Calculated results with some random noise added

compound	case	theory	remark	pair binding energy for (F(O)-Vac(Ti))^+ from F(O)^+ + Vac(Ti)^0 (positive if bound) [eV]
anatase TiO2	F(O)–Vac(Ti) complex	approximate HSE	the host may rearrange around F_O–v_Ti(+1); the host may rearrange around v_Ti(0)	0.21